K4Li2Nb2PO12 (space group Pmc21)
functional: ML-r²SCAN
predicted band gap with spin-orbit coupling: 1.7 eV

Rb₃Pb₂ZrO₆ (space group C2/m, #12)
functional: ML-r2SCAN+U shifted to the HSE06 gap
birefringence at 589 nm: 0.6

Sc4Ga3Cu4P (space group P21/m)
functional: ML-r²SCAN
interband ε2 (2 eV): 18

CdIn4P4Se (space group R3m)
functional: ML-r2SCAN+rVV10 and r2SCAN
largest longitudinal d: 1 pC/N